Estimates, from a fitted model

Q: What is the ML-estimated band gap of Mn0.95Na0.05O?
A: 4.1 eV. Q: What is the ML-estimated band gap of Co(BrO3)3 [P63]?
A: 4.6 eV. Q: What is the ML-estimated band gap of In0.51Ga0.49N?
A: 2.0 eV. Q: What is the ML-estimated band gap of InLi3P2?
A: 1.2 eV. Q: What is the ML-estimated band gap of NaFe0.9Al0.1O2?
A: 3.9 eV. Q: What is the ML-estimated band gap of Ga2Se0.27Te2.73?
A: 1.6 eV. Q: What is the ML-estimated band gap of BaOs0.1Sn0.9O3?
A: 2.3 eV. Q: What is the ML-estimated band gap of SrZnSnS4 [Ama2]?
A: 2.7 eV.